Predictions of a model fitted to DFT for materials that may not exist (not simulated directly):

| crystal | functional | remark | Young's modulus [GPa] |
|---|---|---|---|
| Ni-P-Co-B metallic glass (30 at.% P, 9 at.% Co and 6 at.% B, balance Ni) | ML-r²SCAN | a learned potential made the glass; the modulus is about 15% above a fully relaxed glass's | 132 |
| a-B-Al-P-Li-O (cation ratio B:Al:P:Li = 53:21:18:8) | ML-r2SCAN+rVV10 | a learned potential made the glass | 47.2 |